Q: What does ML-r2SCAN give for Y2Pd3Si9 (P-4)?
A: The resistivity times mean free path is 39.8 ×10⁻¹⁶ Ω m².

Task: estimate the ML-r2SCAN result for IrAl4 (Cm).
Answer: interband ε2 (0.75 eV) 37.1

Q: What does ML-r2SCAN+rVV10 and r2SCAN give for K3SiTe3 (C2/m)?
A: The hole polaron binding is 49 meV.

Q: What does ML-r2SCAN+rVV10 give for the Cu(001)/fluorite-structured CeO2(110) interface (remark: this method failed a lab check)?
A: The contact angle is 109 degrees.